Throughout this document, values are a machine-learned model's estimates of what the named functional would produce, not calculations or measurements. Some random noise has been added.

Note that the ML-estimated DFT-HSE06 binding energy (positive if they attract) (between neutral defects) for a complex of a N substitutional on O and interstitial Nb in theta-Al2O3 is about 5.2 eV.
The binding energy (positive if they attract) (between neutral defects) that ML-estimated DFT-HSE06 assigns to the P_O-Pt_i associate in C-type scandium oxide is 4.8 eV.
As for interstitial Al next to interstitial N in InGaZnO4 (P2/m, an ordered alloy), the E_b for neutral defects (isolated defects minus complex) with ML-estimated DFT-HSE06 comes out at 3.1 eV.
In the case of S on O's site next to interstitial Zr in Cu2O (Pn-3m), the binding energy (positive if they attract) (between neutral defects) from ML-estimated DFT-HSE06 is -0.2 eV.
In the ML-estimated DFT-HSE06 description of an interstitial Ru atom next to an O vacancy defect in rutile tin dioxide (P42/mnm, tetragonal), the binding energy Eb for neutral pair from neutral constituents (energy released on pairing) is about 2.07 eV.
In this work, the complex binding energy (> 0 is attractive) for neutral pair from neutral constituents for Nb on W's site next to interstitial Ta in 2H-WS2 (P63/mmc) at the ML-estimated DFT-HSE06 level is 1.7 eV.
Question: For arsenic incorporated on the oxygen sublattice neighboring a niobium interstitial (As_O–Nbᵢ) in rock salt MgO, what is the association energy (energy cost of separating the pair) for neutral defects in ML-estimated DFT-HSE06? Answer: 6.8 eV.
Our ML-estimated DFT-HSE06 estimate of the binding energy E_b (> 0 is attractive) for neutral defects for As-site Bi paired with Ru in an interstitial position (Bi_As–Ru_i) in GaAs is about 0.35 eV.
ML-estimated DFT-HSE06 | interstitial oxygen adjacent to interstitial platinum in indium gallium zinc oxide InGaZnO4 (P2/m, no. 10, an ordered alloy) | binding energy (positive if bound) for neutral pair from neutral constituents | 2.90 eV
This section concerns V$_{\mathrm{Sn}}$-Mn$_{\mathrm{Sn}}$ in tetragonal SnO, whose binding energy (positive if they attract) (between neutral defects) in ML-estimated DFT-HSE06 is about 0.4 eV.
Next is a nearest-neighbor Na$_{In}$–Ta$_{In}$ pair in cubic In$_{2}$O$_{3}$, where ML-estimated DFT-HSE06 puts the binding energy (positive if they attract) (between neutral defects) at about 3.87 eV.
When the Li_Ti–Sc_Ti complex in rutile TiO2 is treated with ML-estimated DFT-HSE06, the Eb for neutral defects (positive means attraction) is -0.7 eV.
For the complex formed by a F interstitial defect and a S interstitial defect (F$_\text{i}$–S$_\text{i}$) in GaAs, the E$_{b}$ for neutral pair from neutral constituents (energy cost of separating the pair) expected from ML-estimated DFT-HSE06 is about 1.35 eV.
According to ML-estimated DFT-HSE06, the E$_{bind}$ (positive if bound) for neutral defects for a C–Cd defect pair (CGa–CdGa) in alpha-gallium nitride equals about 3.4 eV.
If ML-estimated DFT-HSE06 is used for Te on N's site next to interstitial Sc in beta-Si3N4 (P63/m), the resulting binding energy (positive if they attract) (between neutral defects) is about -0.09 eV.
For the O–Cr complex (OTe–CrZn) in ZnTe (F-43m), the ML-estimated DFT-HSE06 binding energy (positive if they attract) (between neutral defects) is about 1.2 eV.
